Ni3 Pd1 Sc4 [P4/mmm] by ML-DFT (r2SCAN) -> Pugh's ductility index (B/G) 2.50